Properties predicted by machine learning for real and hypothetical materials

With ML-r2SCAN meta-GGA, we obtain for Mg2NiIr5C2 (P4/mbm) a shear modulus of 109 GPa.